{"formula": "FeV2Ge(001) slab", "sg": "#11", "xc": "an ML model of the study of adsorption in HSE06 (starting from r2SCAN+rVV10's structures)", "carbon adsorption energy calculated with the HSE06 hybrid functional [eV]": 1.41}
{"formula": "PbCuBi2O6", "sg": "#14", "xc": "ML-DFT (r2SCAN)", "modulus of elasticity in shear [GPa]": 37.1}
{"formula": "Na5ICl4", "sg": "#148", "xc": "ML-DFT (r2SCAN)", "modulus of elasticity in shear [GPa]": 13.1}
{"formula": "AlAs0.8125Sb0.1875/Ge on Ge(001)", "xc": "ML-HSE06 + spin-orbit coupling", "remark": "this method failed a lab check", "conduction band offset of Ge with respect to AlAs0.8125Sb0.1875 [eV]": 0.06}
{"formula": "InCdSi2SbTe8", "sg": "#2", "xc": "ML-r2SCAN+rVV10", "estimated VBM–CBM gap [eV]": 0.95}
{"formula": "body-centered tetragonal indium", "case": "Cr in dilute solid solution", "xc": "ML-DFT (r2SCAN)", "E_sol relative to the pure solute element [eV]": 0.83}
{"formula": "V3Sn on SiGe(110)", "xc": "ML-DFT (r2SCAN)", "interface energy E_int [J/m2]": 0.49}
{"formula": "KC3ON4H", "sg": "#15", "xc": "ML-DFT (r2SCAN)", "estimated VBM–CBM gap [eV]": 2.96}
{"formula": "amorphous SiO2/HfO2 with a mixed-oxide dipole layer (75% Dy, 25% Gd)", "xc": "ML-DFT (r2SCAN)", "remark": "a learned potential made the glass; this method failed a lab check; the HfO2 is largely crystalline", "ΔVt [V]": -0.401}
{"formula": "Na2V2AgBr10", "sg": "Cmc21", "xc": "ML-r2SCAN+U+rVV10", "estimated VBM–CBM gap [eV]": 0.07}
{"formula": "SrSe(100)/4H SiC(10-10) interface", "xc": "ML-r2SCAN+rVV10", "remark": "this method failed a lab check", "work of separation (WoS) [J/m2]": 1.01}
{"formula": "ReO3 on top of SiGe(001)", "xc": "ML-r2SCAN with HSE06 band edges", "remark": "this method failed a lab check", "n-type Schottky barrier [eV]": 0.76}
{"formula": "CaBa3N2I2", "sg": "#8", "xc": "ML-GW (G₀W₀@r2SCAN)", "estimated VBM–CBM gap [eV]": 2.64}
{"formula": "Sr2As4O11", "sg": "#197", "xc": "ML-DFT (r2SCAN)", "remark": "without LO-TO splitting", "ω_max(Γ) [cm⁻¹]": 864}
{"formula": "PuU2Cu2S6", "sg": "#12", "xc": "ML-r2SCAN+rVV10", "E_form [eV per atom]": -1.46}
{"formula": "AgNdO2", "sg": "#166", "xc": "ML-DFT (r2SCAN)", "remark": "without LO-TO splitting", "ω_max(Γ) [cm⁻¹]": 595}
{"formula": "Ni(001)/KCl(110)", "xc": "ML-r2SCAN+rVV10 with HSE06 band edges", "n-type Schottky barrier [eV]": 2.26}
{"formula": "Mg6Au2Al", "sg": "Immm", "xc": "ML-DFT (PBEsol)", "B0 [GPa]": 57}
{"formula": "Ti3Mg4GeO12", "sg": "#107", "xc": "ML-r2SCAN+U", "CBM effective mass [m_e]": 1.45}
{"formula": "interface of KTa0.25Nb0.75O3 with SrGeO3 on La0.5Y0.5ScO3(001)", "xc": "an ML model of a dielectric-dependent hybrid + spin-orbit coupling", "remark": "this method failed a lab check", "valence band offset of KTa0.25Nb0.75O3 with respect to SrGeO3 [eV]": -0.20}
{"formula": "amorphous hafnium yttrium tantalum aluminum oxide (Y/(Hf+Y+Ta+Al) = 0.27, Ta/(Hf+Y+Ta+Al) = 0.2, Al/(Hf+Y+Ta+Al) = 0.15)", "xc": "ML-r2SCAN+rVV10", "remark": "a learned potential made the glass", "Young's modulus [GPa]": 128}
{"formula": "Ru2Sc", "sg": "I4/mmm", "xc": "ML-DFT (r2SCAN)", "estimated VBM–CBM gap [eV]": 0.00}
{"formula": "ML HfS2 contacted by PdBi2", "xc": "ML-r2SCAN+rVV10 with HSE06 band edges", "remark": "this method failed a lab check", "n-type Schottky barrier [eV]": 0.24}
{"formula": "Au(001)/rutile-type GeO2(110)", "xc": "ML-r2SCAN+rVV10 with HSE06 band edges", "n-type Schottky barrier [eV]": 0.50}